Learned estimates of DFT results for real and hypothetical materials

ML-r²SCAN with hybrid band edges gives the Al0.8Si0.2O1.37P0.15/GaAs interface (remark: a learned potential made the glass; this method failed a lab check) a conduction-edge offset (Al0.8Si0.2O1.37P0.15 relative to GaAs) of 2.72 eV.

ML-r²SCAN with hybrid band edges gives the Zn0.6Y0.4O0.73N0.31/monolayer WS2 interface (remark: a learned potential made the glass; this method failed a lab check) a conduction-edge offset (Zn0.6Y0.4O0.73N0.31 relative to WS2) of 1.31 eV.

ML-r²SCAN with hybrid band edges gives amorphous Dy0.6Ga0.4O1.5 on GaP (remark: a learned potential made the glass; this method failed a lab check; 4f levels left out) a conduction-edge offset (Dy0.6Ga0.4O1.5 relative to GaP) of 0.72 eV.

ML-r²SCAN with hybrid band edges predicts that amorphous Al0.5La0.5O1.29Zn0.14 on GaN (remark: a learned potential made the glass; this method failed a lab check) has a conduction-edge offset (Al0.5La0.5O1.29Zn0.14 relative to GaN) of 1.75 eV.

ML-r²SCAN with hybrid band edges predicts that the Sc0.7Ca0.3O1.35/InSb interface (remark: a learned potential made the glass; this method failed a lab check) has a conduction-edge offset (Sc0.7Ca0.3O1.35 relative to InSb) of 3.26 eV.

ML-r²SCAN with hybrid band edges gives the Nb0.6Mg0.4O1.9/GaN interface (remark: a learned potential made the glass; this method failed a lab check) a conduction-edge offset (Nb0.6Mg0.4O1.9 relative to GaN) of 1.09 eV.

ML-r²SCAN with hybrid band edges gives amorphous Ti0.9Ta0.1O2.05 on GaN (remark: a learned potential made the glass; this method failed a lab check) a conduction-edge offset (Ti0.9Ta0.1O2.05 relative to GaN) of 0.66 eV.

ML-r²SCAN with hybrid band edges gives amorphous Hf0.8Mg0.2O1.1N0.47 on 4H-SiC (remark: a learned potential made the glass; this method failed a lab check) a conduction-edge offset (Hf0.8Mg0.2O1.1N0.47 relative to 4H-SiC) of 0.22 eV.

ML-r²SCAN with hybrid band edges gives amorphous ScYO3 on monolayer WS2 (remark: a learned potential made the glass; this method failed a lab check) a conduction-edge offset (ScYO3 relative to WS2) of 2.97 eV.

ML-r²SCAN with hybrid band edges predicts that the Sc0.9Ta0.1O1.6/monolayer MoS2 interface (remark: a learned potential made the glass; this method failed a lab check) has a conduction-edge offset (Sc0.9Ta0.1O1.6 relative to MoS2) of 2.60 eV.

ML-r²SCAN with hybrid band edges gives amorphous P0.6Mg0.4O1.3 on GaN (remark: a learned potential made the glass; this method failed a lab check) a conduction-edge offset (P0.6Mg0.4O1.3 relative to GaN) of 3.94 eV.

ML-r²SCAN with hybrid band edges gives amorphous La0.6Zr0.4O1.7 on GaN (remark: a learned potential made the glass; this method failed a lab check) a conduction-edge offset (La0.6Zr0.4O1.7 relative to GaN) of 1.72 eV.

ML-r²SCAN with hybrid band edges predicts that the Mg0.8Ga0.2O1.1/monolayer WS2 interface (remark: a learned potential made the glass; this method failed a lab check) has a conduction-edge offset (Mg0.8Ga0.2O1.1 relative to WS2) of 2.15 eV.

ML-r²SCAN with hybrid band edges predicts that the Hf0.6Zr0.4O2/Ga2AsSb interface (remark: a learned potential made the glass; this method failed a lab check) has a conduction-edge offset (Hf0.6Zr0.4O2 relative to Ga2AsSb) of 2.27 eV.

ML-r²SCAN with hybrid band edges predicts that the Nb0.7Si0.3O2.35/InAlAs2 interface (remark: a learned potential made the glass; this method failed a lab check) has a conduction-edge offset (Nb0.7Si0.3O2.35 relative to InAlAs2) of 0.49 eV.

ML-r²SCAN with hybrid band edges gives the Be0.5Hf0.5O0.91N0.39/InAlAs2 interface (remark: a learned potential made the glass; this method failed a lab check) a conduction-edge offset (Be0.5Hf0.5O0.91N0.39 relative to InAlAs2) of 1.65 eV.

ML-r²SCAN with hybrid band edges predicts that the Hf0.6Ta0.4O2.2/GaN interface (remark: a learned potential made the glass; this method failed a lab check) has a conduction-edge offset (Hf0.6Ta0.4O2.2 relative to GaN) of 1.59 eV.

ML-r²SCAN with hybrid band edges gives the ErTaO4/monolayer MoS2 interface (remark: a learned potential made the glass; this method failed a lab check; 4f levels left out) a conduction-edge offset (ErTaO4 relative to MoS2) of 2.17 eV.

ML-r²SCAN with hybrid band edges gives the Si0.5Sc0.5O1.27N0.32/GaN interface (remark: a learned potential made the glass; this method failed a lab check) a conduction-edge offset (Si0.5Sc0.5O1.27N0.32 relative to GaN) of 2.50 eV.

ML-r²SCAN with hybrid band edges gives amorphous Hf0.9Al0.1O1.95 on monolayer MoTe2 (remark: a learned potential made the glass; this method failed a lab check) a conduction-edge offset (Hf0.9Al0.1O1.95 relative to MoTe2) of 1.77 eV.

ML-r²SCAN with hybrid band edges gives the Sc0.8N0.2O1.7/4H-SiC interface (remark: a learned potential made the glass; this method failed a lab check) a conduction-edge offset (Sc0.8N0.2O1.7 relative to 4H-SiC) of 0.44 eV.

ML-r²SCAN with hybrid band edges predicts that the Ho0.7Zr0.3O1.65/Si interface (remark: a learned potential made the glass; this method failed a lab check; 4f levels left out) has a conduction-edge offset (Ho0.7Zr0.3O1.65 relative to Si) of 1.60 eV.

ML-r²SCAN with hybrid band edges predicts that amorphous Ga0.7Sc0.3O1.09N0.27 on GaN (remark: a learned potential made the glass; this method failed a lab check) has a conduction-edge offset (Ga0.7Sc0.3O1.09N0.27 relative to GaN) of 0.65 eV.

ML-r²SCAN with hybrid band edges predicts that the Sm0.7Ti0.3O1.2N0.3/4H-SiC interface (remark: a learned potential made the glass; this method failed a lab check; 4f levels left out) has a conduction-edge offset (Sm0.7Ti0.3O1.2N0.3 relative to 4H-SiC) of -0.17 eV.

ML-r²SCAN with hybrid band edges predicts that amorphous Y0.8B0.2O1.5 on InP (remark: a learned potential made the glass; this method failed a lab check) has a conduction-edge offset (Y0.8B0.2O1.5 relative to InP) of 2.74 eV.

ML-r²SCAN with hybrid band edges predicts that the Zr0.7Zn0.3O1.24N0.31/InSb interface (remark: a learned potential made the glass; this method failed a lab check) has a conduction-edge offset (Zr0.7Zn0.3O1.24N0.31 relative to InSb) of 2.40 eV.

ML-r²SCAN with hybrid band edges predicts that amorphous Al1O1.29N0.14 on Ga2AsP (remark: a learned potential made the glass; this method failed a lab check) has a conduction-edge offset (Al1O1.29N0.14 relative to Ga2AsP) of 1.72 eV.

ML-r²SCAN with hybrid band edges predicts that amorphous Ti0.7Er0.3O1.59N0.18 on GaN (remark: a learned potential made the glass; this method failed a lab check; 4f levels left out) has a conduction-edge offset (Ti0.7Er0.3O1.59N0.18 relative to GaN) of 0.62 eV.

ML-r²SCAN with hybrid band edges gives amorphous Si0.9P0.1O2.05 on GaSb (remark: a learned potential made the glass; this method failed a lab check) a conduction-edge offset (Si0.9P0.1O2.05 relative to GaSb) of 3.82 eV.

ML-r²SCAN with hybrid band edges predicts that the Sr0.8Ti0.2O1.2/monolayer MoS2 interface (remark: a learned potential made the glass; this method failed a lab check) has a conduction-edge offset (Sr0.8Ti0.2O1.2 relative to MoS2) of 3.36 eV.

ML-r²SCAN with hybrid band edges gives the Si0.7Nb0.3O2.15/AlGaAs2 interface (remark: a learned potential made the glass; this method failed a lab check) a conduction-edge offset (Si0.7Nb0.3O2.15 relative to AlGaAs2) of 0.77 eV.

ML-r²SCAN with hybrid band edges predicts that amorphous Ge0.6Hf0.4O1.22N0.52 on GaN (remark: a learned potential made the glass; this method failed a lab check) has a conduction-edge offset (Ge0.6Hf0.4O1.22N0.52 relative to GaN) of 1.13 eV.